Neural-network predictions for real and hypothetical materials (not first-principles results).

Na<sub>3</sub>CrMo<sub>2</sub>Se<sub>3</sub>S<sub>3</sub> (P6<sub>3</sub>mc, #186) by ML-r²SCAN shifted to the HSE06 gap → refractive index extrapolated to infinite wavelength 3.05
Sr<sub>3</sub>Mg<sub>3</sub>SbW<sub>3</sub>Se<sub>11</sub> (P1, #1) by ML-r²SCAN+rVV10 shifted to the HSE06 gap → refractive index extrapolated to infinite wavelength 2.92